Neither calculated nor measured, every value below is a machine-learned model's estimate of what the named method would find. Some random noise has been added.

For reference, the estimated r2SCAN+rVV10 work of adhesion (energy per area to part the interface into relaxed surfaces, leaving the impurity where the energy is lower) for the Nb(110)/HfSi(210) (FeB structure) stack with H at a dose of 6.6e14 cm^-2 between the layers (remark: this method has passed no lab check, and failed one on pairs that react) is about 3.3 J/m2.
For the Ni(111)/matlockite-type LaOBr(001) interface after the addition of Cr at 12.8 atoms per nm² (remark: not checked against measurements), the estimated r2SCAN relaxed adhesion energy (work per area to split the interface, minimized over which surface keeps the impurity) is 0.25 J/m².
When an overlayer of Nb(110) on LaOCl(001) (matlockite structure) with B at a coverage of 3/4 ML at the buried interface (remark: this method failed a lab check: a work of adhesion's change between two substrates) is treated with estimated r2SCAN+rVV10, the work of separation after relaxation is about 0.7 J/m2.
The work of separation that estimated r2SCAN+rVV10 assigns to Pd(111) on baddeleyite-type HfO2(111) with S at an areal density of 3.1 nm^-2 between them (remark: this method failed a lab check: a work of adhesion's change between two substrates) is 0.40 J/m2.
For the relaxed separation work (lower of the values for leaving the impurity on the film or on the substrate) for the interface between Pd(111) and cubic perovskite-type KTaO3(110) containing Mn at 0.82 monolayer coverage (remark: this method failed a lab check: a work of adhesion's change between two substrates), the estimated r2SCAN+rVV10 value is 1.93 J/m².
We report the estimated r2SCAN relaxed work of separation for the Rh(001)/ScPO4(100) (zircon structure) boundary decorated with F at 4.4 atoms per nm² (remark: not checked against measurements) as 0.7 J/m².
For a system consisting of the Mo(110)-on-LaOCl(001) (matlockite structure) interface carrying B impurities at 9.5e14 cm⁻² (remark: not checked against measurements), the estimated r2SCAN film-substrate work of separation (including relaxation, with the impurity remaining on the surface where it is more stable) is 0.19 J/m².
The estimated r2SCAN+rVV10 prediction for the work of separation after relaxation of a layer of Mo(110) on a substrate of V-ended cubic perovskite-type SrVO3(001) with S at 0.67 monolayer coverage sandwiched between them (remark: this method has passed no lab check, and failed one on pairs that react) is about 0.8 J/m2.
For the relaxed separation work of In(101) on B-ended VB2(0001) (aluminium diboride structure) with 4.3 atoms of H per square nanometre between them (remark: not checked against measurements), estimated r2SCAN yields about 0.8 J/m2.
The estimated r2SCAN+rVV10 functional places the relaxed work of separation (impurity left on the energetically preferred surface) for an overlayer of Ni(111) on Ga2O3(0001) (corundum structure) with B at an areal density of 6.2 nm^-2 at the buried interface (remark: this method failed a lab check: a work of adhesion's change between two substrates) at about 3.51 J/m².
Checked the estimated r2SCAN+rVV10 relaxed separation energy per unit area for an interface holding 0.67 ML of C between Os(0001) and B-ended aluminium diboride-type TiB2(0001) (remark: this method has passed no lab check, and failed one on pairs that react) and got 4.4 J/m2.
Property: relaxed separation energy per unit area; system: an interface holding an amount of B equivalent to 1.30 ML between Sc(0001) and Si2N2O(110) (sinoite structure) (remark: this method failed its lab check); estimated r2SCAN+rVV10 value: 2.1 J/m2.
The estimated r2SCAN functional places the interfacial work of separation for the Pt(001)/X1 oxyorthosilicate-type La2SiO5(100) interface after the addition of an amount of Cl equivalent to 3/4 ML (remark: not checked against measurements) at about 0.49 J/m2.
